Estimated by a model fitted to DFT

When R-3c InF3(10-14) on P63mc ZnO(11-20) is calculated with surrogate r2SCAN+rVV10, the work of separation is 1.31 J/m². We ran surrogate r2SCAN+rVV10 on Pnma Ca2Sn(100) on P-31m CdAs2O6(10-12) and found that its work of separation is 2.79 J/m².